Learned estimates of DFT results for known or invented materials:

* AlSi7AsP3N3 (#14): ML-r2SCAN+rVV10 energy spacing of the two uppermost valence bands 0.019 eV
* InGaThBr6 (#163): ML-r2SCAN+rVV10 energy spacing of the two uppermost valence bands 0.120 eV
* C11H13W2As2PS (P-1): ML-r2SCAN+rVV10 energy spacing of the two uppermost valence bands 0.046 eV
* Ca2PbAs2O8 (R3m): ML-r2SCAN energy spacing of the two uppermost valence bands 0.100 eV
* GaAuCl6 (P1): ML-r2SCAN+rVV10 energy spacing of the two uppermost valence bands 0.052 eV
* Tl(H3PO4)(H2PO4) (#14): ML-r2SCAN energy spacing of the two uppermost valence bands 0.000 eV
* ordered In0.5Al0.5AsSe4 (#16): ML-r2SCAN+rVV10 energy spacing of the two uppermost valence bands 0.040 eV
* Al3Bi2B3O6 (Ibam): ML-r2SCAN energy spacing of the two uppermost valence bands 0.247 eV